| crystal | space group | functional | spin-orbit-corrected cohesive energy E_coh [eV atom⁻¹] |
|---|---|---|---|
| SrY2Te4 | Cmcm, #63 | ML-r2SCAN+rVV10 | 4.56 |
| AgTa5C6 | R3, #146 | ML-r2SCAN | 7.46 |
| CdInAlSe4 | I-4, #82 | ML-r2SCAN+rVV10 | 3.39 |
| K5AlSn2 | P21/m, #11 | ML-r2SCAN | 1.99 |